{"formula": "LuScCBrF", "sg": "I-4", "xc": "ML-r2SCAN+rVV10 and r2SCAN", "hole-polaron binding energy E_b [meV]": 119}
{"formula": "Lu3AlO6", "sg": "Cmc21", "xc": "ML-r2SCAN", "predicted derivative of the band gap with respect to ln V [eV]": -4.21}
{"formula": "Rb2Nb(PO4)2", "sg": "P-3", "xc": "ML-r2SCAN", "magnetic moment per atom [Bohr magnetons per atom]": 0.027}
{"formula": "antifluorite K2Te", "xc": "ML-r2SCAN+rVV10", "phonon free energy F_ph(298 K) [meV per atom]": -68}
{"formula": "Cmcm YGe3(021) on I4/mmm Ba2SnO4(001)", "xc": "ML-r2SCAN+rVV10", "shortest nearest-neighbor distance across the interface [Å]": 2.02}
{"formula": "CaZrTa30Pd2Ru2", "sg": "P3m1", "xc": "ML-r2SCAN", "imaginary part of the dielectric constant at a wavelength of 633 nm": 22.9}
{"formula": "a-Al0.33Sn0.24In0.23Ga0.2O1.62", "xc": "ML-r2SCAN+rVV10", "remark": "a learned potential made the glass", "mean number of nearest neighbours around a cation": 5.15}
{"formula": "InAsSe", "sg": "Cmcm", "xc": "ML-r2SCAN", "−ε_1/ε_2 at 633 nm": 0.02}
{"formula": "CaAu2Ga4", "sg": "Pnma", "xc": "ML-r2SCAN", "Debye sound velocity v_D [km/s]": 2.00}
{"formula": "MnNi4Zn3", "sg": "I4/mmm", "xc": "ML-r2SCAN", "CIELAB lightness L*": 80.1}
{"formula": "CaHfCu4In2", "sg": "P-6m2", "xc": "ML-r2SCAN", "imaginary part of the interband dielectric function at 1.5 eV": 16.8}
{"formula": "CrMnZn2", "sg": "P4mm", "xc": "ML-r2SCAN", "spin polarization P at the Fermi energy [%]": -9}